Estimated by a model fitted to DFT

According to ML-predicted r2SCAN+rVV10, Si2CN4(100) on top of LiI(110) has an ideal work of separation of 0.5 J/m^2.

According to ML-predicted r2SCAN+rVV10, Pbcn Mo2C(101) on Fm-3m Co2MnSi(111) has an ideal work of separation of 4.8 J/m^2.